Estimates from a network trained on simulations (not first-principles results)

When TlAs4Te3 (Cmmm) is calculated with ML-r2SCAN+rVV10, the incompressibility is 54 GPa.

When the Al₀.₈₇₅Ga₀.₁₂₅P₀.₁₂₅Sb₀.₈₇₅/Al₀.₅₆₂₅In₀.₄₃₇₅As heterojunction (substrate: InAs(001)) is calculated with ML-HSE06+SOC (remark: this method failed a lab check), the CBO (In₀.₄₃₇₅Al₀.₅₆₂₅As relative to Al₀.₈₇₅Ga₀.₁₂₅P₀.₁₂₅Sb₀.₈₇₅) is -0.59 eV.